Surrogate-model predictions

estimated HSE predicts that a nearest-neighbor Ni_i–C_As pair in ZB GaAs has a binding energy (positive if they attract) (C_As(-1) + Ni_i(0) → C_As–Ni_i(-1)) of 0.24 eV.
ML-predicted HSE predicts that a nearest-neighbor Zn_Ge–Bi_Ge pair in diamond-cubic Ge has a binding energy (positive if they attract) (Bi_Ge(+1) + Zn_Ge(-2) → Bi_Ge–Zn_Ge(-1)) of 0.8 eV.
estimated HSE predicts that Be on W's site next to Se on S's site in 2H-WS2 (space group P63/mmc) has a binding energy (positive if they attract) (Fermi level at the valence band's top) of 0.28 eV.
ML-HSE gives a nearest-neighbor Mn_i–Nb_Sn pair in rutile SnO2 a binding energy (positive if they attract) (Nb_Sn(+1) + Mn_i(+4) → Nb_Sn–Mn_i(+5)) of -1.1 eV.
ML-HSE predicts that a nearest-neighbor Co_i–v_Al pair in alpha-Al2O3 (space group No. 167) has a binding energy (positive if they attract) (v_Al(-1) + Co_i(+2) → v_Al–Co_i(+1)) of 3.88 eV.
ML-estimated HSE gives Cl on O's site next to interstitial Cu in monoclinic ZrO2 (space group P21/c) a binding energy (positive if they attract) (Cl_O(+1) + Cu_i(+3) → Cl_O–Cu_i(+4)) of -0.13 eV.
ML-estimated HSE predicts that As on N's site next to interstitial Ni in wurtzite GaN (space group P63mc) has a binding energy (positive if they attract) (Fermi level at mid-gap) of 0.31 eV.
ML-estimated HSE predicts that Be on Hf's site next to Ta on Hf's site in monoclinic HfO2 (space group P21/c) has a binding energy (positive if they attract) (between neutral defects) of 3.62 eV.
ML-estimated HSE predicts that Ag on Hf's site next to Zr on Hf's site in HfZrO4 (space group Pc) (an ordered alloy) has a binding energy (positive if they attract) (Ag_Hf(-1) + Zr_Hf(0) → Ag_Hf–Zr_Hf(-1)) of 0.17 eV.
ML-HSE predicts that a nearest-neighbor Zr_Si–Br_N pair in beta-Si3N4 (space group No. 176) has a binding energy (positive if they attract) (Br_N(+1) + Zr_Si(0) → Br_N–Zr_Si(+1)) of 1.12 eV.
estimated HSE predicts that a nearest-neighbor S_O–Cl_O pair in cubic Sc2O3 (space group No. 206) has a binding energy (positive if they attract) (Cl_O(-1) + S_O(0) → Cl_O–S_O(-1)) of 0.45 eV.
estimated HSE gives a nearest-neighbor Fe_i–S_Se pair in 2H-WSe2 a binding energy (positive if they attract) (S_Se(0) + Fe_i(0) → S_Se–Fe_i(0)) of 0.05 eV.